Surrogate-model predictions for known or invented materials.

Ge₄SbAs₇ [#26] | ML-r2SCAN+rVV10 | mean lattice thermal conductivity with one isotope of each element at 300 K by the Boltzmann equation in r2SCAN: 7 W/(m K)
SrAg₂Te₂ [#15] | ML-r2SCAN+rVV10 | predicted band gap: 1.3 eV
RbGd₂Cl₇ [#65] | ML-r2SCAN meta-GGA | hole mass: 2.7 m_e
AlAs₀.₁₂₅P₀.₇₅Sb₀.₁₂₅/ZnMgSe (Zn content 81.25%) heterojunction, pseudomorphic on GaAs(001) | ML-HSE06 + SOC (remark: this method failed a lab check) | hole barrier from the first layer into the second: 0.7 eV
SrLa₃CaAlO₈ [#38] | ML-r2SCAN meta-GGA | predicted band gap: 3.2 eV
Hf₄V₃Rh [#47] | ML-r2SCAN meta-GGA | energy of formation: -0.3 eV per atom
Fm-3m Co2FeAl(100) on F-43m AlAs(110) | ML-r2SCAN+rVV10 with HSE06 band edges (remark: this method failed a lab check) | electron barrier: 0.9 eV
EuBeH4 [Cmc21] | ML-r2SCAN meta-GGA (remark: without LO-TO splitting) | top optical phonon: 1807 cm⁻¹